Every entry in this file is a machine-learned estimate of what the listed functional would return, not a calculated or measured result. Some random noise has been added.

ML-estimated HSE06 complex binding energy (sum of the two neutral formation energies minus that of the neutral pair) for a complex of Au occupying one Ge site and one Pt atom in place of a host Si atom at nearest-neighbour separation in SiGe: 0.2 eV.
ML-estimated HSE06 | silicon with Co occupying one Si site sitting right next to substitutional Mo | association energy (energy released on pairing, with all species neutral) | 1.2 eV
We report the ML-estimated HSE06 incremental interstitial binding energy for Si (Fd-3m) containing one B atom in an interstitial position attached to the Be2V complex (remark: all defects neutral) as about 4.03 eV.
Method: ML-estimated HSE06; property: defect-defect binding energy; structure: substitutional Y on the Ge site as a nearest neighbour of Zr substituting for Si in SiGe (remark: all defects neutral); value: 2.6 eV.
Method: ML-estimated HSE06; property: vacancy-dopant cluster binding energy (amount by which the neutral cluster lies below all its isolated neutral parts); structure: the Ge2Sn2V complex in Si; value: 2.56 eV.
Turning to an extra N atom between lattice sites adjacent to a single Au atom replacing Ge in SiGe (remark: all defects neutral), the ML-estimated HSE06 defect-pair binding energy amounts to about 0.8 eV.
The ML-estimated HSE06 result for the neutral-pair binding energy (positive when the pair is more stable than its separate neutral parts) of the nearest-neighbour pair of an extra Li atom between lattice sites and the Re_Si substitutional defect in SiGe, ordered as zinc blende (the real alloy is random) is 1.63 eV.
Turning to Co substituting for Si paired with the Zr-on-Si substitution at nearest-neighbour distance in SiGe, ordered as zinc blende (the real alloy is random), the ML-estimated HSE06 neutral-pair binding energy amounts to 1.1 eV.
For germanium containing Na at an interstitial site attached to a vacancy decorated with one Be on adjacent substitutional sites, we find the ML-estimated HSE06 sequential binding energy (energy with which the preformed neutral cluster holds one further neutral interstitial) to be 2.3 eV.
The ML-estimated HSE06 functional places the binding energy (energy released when two neutral defects form a neutral pair) for Ba at a site normally held by Ge and interstitial Cr side by side in germanium at 2.11 eV.
Based on ML-estimated HSE06, the neutral-pair binding energy (positive when the pair is more stable than its separate neutral parts) for Si (Fd-3m) with Hf at a site normally held by Si sitting right next to a single Nb interstitial is estimated at 1.4 eV.
What does ML-estimated HSE06 give for the binding energy (cost of moving the two defects far apart, all species neutral) of the first-neighbour pair formed by an interstitial O atom and one F atom in an interstitial position in Ge (Fd-3m)? about 1.26 eV.
Note on SiGe with Pt on the Si sublattice sitting right next to Co on the Ge sublattice (remark: all defects neutral): defect-defect binding energy with ML-estimated HSE06 is 0.58 eV.
